Predictions of a model fitted to DFT for possibly hypothetical materials

Li$_{2}$ZnSnS$_{4}$ [Pc, no. 7], V$_\text{Li}$[0], lithium chemical potential at its upper limit | ML-DFT-r2SCAN | defect formation energy: 3.96 eV
Ti4CeRu3 [Fmm2], (010) surface | ML-DFT-r2SCAN | ΔE_CO* (r2SCAN): -2.95 eV
GdTi4Fe5 [P4/mmm], (115) surface | ML-DFT-r2SCAN | surface formation energy: 1.82 J m⁻²
Ba2CO4 [Pbam], Ba migration by the vacancy mechanism, charge: 2, path: the easiest | ML-HSE06 on a learned potential's paths | diffusion barrier: 0.69 eV